* a-Ho0.6Y0.4O1.5/1L MoSe2 gate stack: ML-r2SCAN with hybrid band edges (remark: a learned potential made the glass; this method failed a lab check; 4f levels left out) conduction band offset (barrier for electrons) 2.95 eV
* a-Y0.8Si0.2O1.6/Si gate stack: ML-r2SCAN with hybrid band edges (remark: a learned potential made the glass; this method failed a lab check) conduction band offset (barrier for electrons) 1.96 eV
* a-MgZrO3/Si gate stack: ML-r2SCAN with hybrid band edges (remark: a learned potential made the glass; this method failed a lab check) conduction band offset (barrier for electrons) 1.53 eV
* a-SiO0.8N0.8/InAlAs2 gate stack: ML-r2SCAN with hybrid band edges (remark: a learned potential made the glass; this method failed a lab check) conduction band offset (barrier for electrons) 2.68 eV
* a-Lu0.8Si0.2O1.6/InGaAs2 gate stack: ML-r2SCAN with hybrid band edges (remark: a learned potential made the glass; this method failed a lab check) conduction band offset (barrier for electrons) 3.01 eV
* a-Ga2Hf2O7/InAs gate stack: ML-r2SCAN with hybrid band edges (remark: a learned potential made the glass; this method failed a lab check) conduction band offset (barrier for electrons) 2.60 eV
* amorphous La0.7Lu0.3O1.5 on GaN: ML-r2SCAN with hybrid band edges (remark: a learned potential made the glass; this method failed a lab check) conduction band offset (barrier for electrons) 1.62 eV
* amorphous Hf1O1.45Ti0.36 on Ga2AsP: ML-r2SCAN with hybrid band edges (remark: a learned potential made the glass; this method failed a lab check) conduction band offset (barrier for electrons) 1.13 eV
* a-Hf2Y2O7/GaN gate stack: ML-r2SCAN with hybrid band edges (remark: a learned potential made the glass; this method failed a lab check) conduction band offset (barrier for electrons) 1.69 eV
* a-Si0.6B0.4O1.8/4H-SiC gate stack: ML-r2SCAN with hybrid band edges (remark: a learned potential made the glass; this method failed a lab check) conduction band offset (barrier for electrons) 3.49 eV
* a-Ge0.8Si0.2O2/3C-SiC gate stack: ML-r2SCAN with hybrid band edges (remark: a learned potential made the glass; this method failed a lab check) conduction band offset (barrier for electrons) 1.33 eV
* a-AlLuO3/InGaAs2 gate stack: ML-r2SCAN with hybrid band edges (remark: a learned potential made the glass; this method failed a lab check) conduction band offset (barrier for electrons) 2.93 eV
* a-Zr0.9Sr0.1O1.9/GaN gate stack: ML-r2SCAN with hybrid band edges (remark: a learned potential made the glass; this method failed a lab check) conduction band offset (barrier for electrons) 1.50 eV
* amorphous Al0.6Si0.4O1.7 on GaN: ML-r2SCAN with hybrid band edges (remark: a learned potential made the glass; this method failed a lab check) conduction band offset (barrier for electrons) 3.47 eV
* a-Al0.7Si0.3O1.65/InP gate stack: ML-r2SCAN with hybrid band edges (remark: a learned potential made the glass; this method failed a lab check) conduction band offset (barrier for electrons) 3.44 eV
* amorphous Nd0.6Ga0.4O0.91N0.39 on monolayer WS2: ML-r2SCAN with hybrid band edges (remark: a learned potential made the glass; this method failed a lab check; 4f levels left out) conduction band offset (barrier for electrons) 2.13 eV
* a-Sc2O3/InSb gate stack: ML-r2SCAN with hybrid band edges (remark: a learned potential made the glass; this method failed a lab check) conduction band offset (barrier for electrons) 3.16 eV
* a-Tm0.8Nb0.2O1.7/1L WSe2 gate stack: ML-r2SCAN with hybrid band edges (remark: a learned potential made the glass; this method failed a lab check; 4f levels left out) conduction band offset (barrier for electrons) 1.84 eV
* a-TiO2/3C-SiC gate stack: ML-r2SCAN with hybrid band edges (remark: a learned potential made the glass; this method failed a lab check) conduction band offset (barrier for electrons) 0.71 eV
* amorphous Ti1O1.22N0.52 on monolayer MoS2: ML-r2SCAN with hybrid band edges (remark: a learned potential made the glass; this method failed a lab check) conduction band offset (barrier for electrons) 0.32 eV
* a-Al0.8Sc0.2O1.5/4H-SiC gate stack: ML-r2SCAN with hybrid band edges (remark: a learned potential made the glass; this method failed a lab check) conduction band offset (barrier for electrons) 1.14 eV
* a-P0.8Dy0.2O1.67N0.42/Ge gate stack: ML-r2SCAN with hybrid band edges (remark: a learned potential made the glass; this method failed a lab check; 4f levels left out) conduction band offset (barrier for electrons) 4.30 eV
* a-Sc0.7Ca0.3O1.35/GaN gate stack: ML-r2SCAN with hybrid band edges (remark: a learned potential made the glass; this method failed a lab check) conduction band offset (barrier for electrons) 1.73 eV
* a-Mg0.8Al0.2O1.1/Ge7Sn gate stack: ML-r2SCAN with hybrid band edges (remark: a learned potential made the glass; this method failed a lab check) conduction band offset (barrier for electrons) 2.88 eV